Machine-learning estimates, not calculations

Task: estimate the ML-estimated HSE06 result for one S atom in place of a host O atom as a nearest neighbour of an interstitial Co atom in monoclinic HfO2 (remark: shallow levels aren't counted).
Answer: (+2/+1) level measured from the valence band maximum 2.74 eV